{"formula": "Ru(0001) in contact with LaScO3(010)", "xc": "ML-r2SCAN+rVV10 with HSE06 band edges", "Schottky barrier Φ_n [eV]": 3.04}
{"formula": "amorphous Si43Se18Te39", "xc": "ML-r2SCAN with HSE06's shift", "remark": "a learned potential made the glass; this method failed a lab check", "estimated Tauc optical gap [eV]": 1.44}